Estimates for ideal, clean interfaces

Q: What does ML-predicted r2SCAN+rVV10 give for Pm$\bar{3}$m barium stannate (110) on top of R$\bar{3}$m boron subphosphide (01$\bar{1}$2)?
A: The interfacial work of separation is 2.88 J m-2.

Q: What does ML-predicted r2SCAN+rVV10 give for Pnma Ir$_2$Si(001) on top of P2$_1$/c tricalcium tungstate (010) (remark: this method failed a lab check: work of separation)?
A: The interfacial work of separation is 2.04 J m-2.

Q: What does ML-predicted r2SCAN+rVV10 give for I4/mcm pentatungsten trisilicide (100) on top of I4/mmm TaNi$_2$(001)?
A: The interfacial work of separation is 3.44 J m-2.

Q: What does ML-predicted r2SCAN+rVV10 give for Fm$\bar{3}$m cobalt(111) on top of Fm$\bar{3}$m calcium(111)?
A: The interfacial work of separation is 2.57 J m-2.